# Machine-learning estimates for real and hypothetical materials (not simulated directly)

| Compound | Symmetry | Method | Result |
|---|---|---|---|
| Cs$_4$MnGa$_3$O$_{12}$H$_4$ | P1 | ML-HSE06 | bandgap calculated with spin–orbit coupling (SOC) 2.0 eV |
| Mo$_5$SnO$_{16}$ | P2 | ML-r²SCAN+U shifted to the HSE06 gap | optical anisotropy Δn (589 nm) 0.3 |